GdNa3O9Sn3 (space group Ama2) (at 300 K) was studied in ML-r²SCAN, where its lattice thermal conductivity in 100 nm grains equals 1.8 W/(m K). Within ML-r2SCAN+U, C6Ca3Co2MgO18 (space group P-1) (at 300 K) is found to have a lattice thermal conductivity in 100 nm grains of 3.1 W/(m K). Within ML-r²SCAN, TbPTe (space group Pnma) (at 300 K) is found to have a lattice thermal conductivity in 100 nm grains of 3.2 W/(m K). MoOS (space group R3m) (at 300 K) was studied in ML-r2SCAN+rVV10, where its lattice thermal conductivity in 100 nm grains equals 31 W/(m K). Within ML-r2SCAN+U, ClCoLuO6Te2 (space group P-1) (at 300 K) is found to have a lattice thermal conductivity in 100 nm grains of 1.7 W/(m K). Within ML-r2SCAN+rVV10, Al2CF2 (space group R-3m) (at 300 K) is found to have a lattice thermal conductivity in 100 nm grains of 15 W/(m K). Within ML-r²SCAN, Ni2Hf7O12 (space group I-4m2) (at 300 K) is found to have a lattice thermal conductivity in 100 nm grains of 4.1 W/(m K). AsO6SbSn (space group P-31c) (at 300 K) was studied in ML-r²SCAN, where its lattice thermal conductivity in 100 nm grains equals 6 W/(m K). Within ML-r2SCAN+rVV10, Zn6Ga3CuAg2Te12 (space group P-4m2) (at 300 K) is found to have a lattice thermal conductivity in 100 nm grains of 2.0 W/(m K). Within ML-r²SCAN, PdSrTe (space group P63/mmc) (at 300 K) is found to have a lattice thermal conductivity in 100 nm grains of 1.3 W/(m K). Within ML-r2SCAN+rVV10, BeK2Se4Si (space group P-1) (at 300 K) is found to have a lattice thermal conductivity in 100 nm grains of 0.7 W/(m K). Within ML-r2SCAN+rVV10, Li3In5Ga4Si3Se20 (space group I-4) (at 300 K) is found to have a lattice thermal conductivity in 100 nm grains of 1.0 W/(m K). Within ML-r²SCAN, HgO4U (space group Cmmm) (at 300 K) is found to have a lattice thermal conductivity in 100 nm grains of 4 W/(m K). Within ML-r2SCAN+U, Sr6Tb3Mo2WO18 (space group P4/nmm) (at 300 K) is found to have a lattice thermal conductivity in 100 nm grains of 2.0 W/(m K). Within ML-r2SCAN+rVV10, Ba3LaScS6 (space group R-3c) (at 300 K) is found to have a lattice thermal conductivity in 100 nm grains of 1.5 W/(m K). Within ML-r2SCAN+rVV10, AgMnSbTe3 (space group Cm) (at 300 K) is found to have a lattice thermal conductivity in 100 nm grains of 0.6 W/(m K). Mg3SeTe2 (space group P-3m1) (at 300 K) was studied in ML-r2SCAN+rVV10, where its lattice thermal conductivity in 100 nm grains equals 1.8 W/(m K). ZrSn2WF12 (space group I-4m2) (at 300 K) was studied in ML-r2SCAN+rVV10, where its lattice thermal conductivity in 100 nm grains equals 0.9 W/(m K). Ba2Cu4KLu3O10 (space group P3) (at 300 K) was studied in ML-r2SCAN+U, where its lattice thermal conductivity in 100 nm grains equals 1.6 W/(m K). Within ML-r2SCAN+rVV10, Co3Rb4Te5 (space group Pm-3n) (at 300 K) is found to have a lattice thermal conductivity in 100 nm grains of 0.5 W/(m K). Within ML-r2SCAN+U, Cr3O8Po4U3 (space group Cmmm) (at 300 K) is found to have a lattice thermal conductivity in 100 nm grains of 3.0 W/(m K). Within ML-r²SCAN, Ba2N2NiO12Si6 (space group P-3) (at 300 K) is found to have a lattice thermal conductivity in 100 nm grains of 3.0 W/(m K). Within ML-r²SCAN, Li2O13Ti6 (space group C2/m) (at 300 K) is found to have a lattice thermal conductivity in 100 nm grains of 3.6 W/(m K). Cs2GeO4Zn (space group Pc) (at 300 K) was studied in ML-r²SCAN, where its lattice thermal conductivity in 100 nm grains equals 0.8 W/(m K). Within ML-r2SCAN+rVV10, SSeW (space group P-3m1) (at 300 K) is found to have a lattice thermal conductivity in 100 nm grains of 23 W/(m K). CdGa2In2S8Zn3 (space group P1) (at 300 K) was studied in ML-r²SCAN, where its lattice thermal conductivity in 100 nm grains equals 1.5 W/(m K). Within ML-r²SCAN, La2CuAlS5 (space group Cmc21) (at 300 K) is found to have a lattice thermal conductivity in 100 nm grains of 1.4 W/(m K). Ga4MnO8Zn (space group F-43m) (at 300 K) was studied in ML-r2SCAN+U, where its lattice thermal conductivity in 100 nm grains equals 8 W/(m K). Within ML-r2SCAN+U, O8Sn3Zn2 (space group C2/m) (at 300 K) is found to have a lattice thermal conductivity in 100 nm grains of 8 W/(m K). Within ML-r2SCAN+rVV10, Ge2O3PdSTe2 (space group P63mc) (at 300 K) is found to have a lattice thermal conductivity in 100 nm grains of 2.8 W/(m K). Within ML-r2SCAN+U, K3NiNp2O9 (space group Pmc21) (at 300 K) is found to have a lattice thermal conductivity in 100 nm grains of 1.7 W/(m K). NaNpIn4AgS8 (space group P2/c) (at 300 K) was studied in ML-r2SCAN+rVV10, where its lattice thermal conductivity in 100 nm grains equals 0.7 W/(m K).